Estimated by a model fitted to DFT

{"formula": "Y₂BiO₂ (001) [I4/mmm] on top of ZrTe (112̄0) [P6̄m2]", "xc": "ML-r2SCAN+rVV10", "work of separation W_sep [J/m²]": 1.58}